# Predictions of a model fitted to DFT for known or invented materials (not simulated directly)

Task: estimate the ML-r2SCAN result for Sc4Zn3Ga [R-3m, #166].
Answer: sunlight absorbed by an opaque piece 47.7 %

Task: estimate the ML-r2SCAN result for SmGaSeS2 [R32, #155].
Answer: Young's modulus 52 GPa